# Approximate values from a learned model for materials that may not exist (not calculations)

(1-11) Lu6Cr4Fe3C15 surface (P1, triclinic) by ML-DFT-r2SCAN → work function 3.52 eV